# Surrogate-model predictions for known or invented materials (not calculations)

At the ML-r²SCAN+rVV10 level, an orthorhombic Sr3P4 (010)/rhombohedral YOF (0001) junction, coincidence cell 3 (remark: this method failed a lab check) shows a work of separation of 0.49 J m-2.
According to ML-r2SCAN, amorphous Ti0.38Hf0.33Al0.29Ox (remark: a learned potential made the glass) has a static relative permittivity εr of 18.7.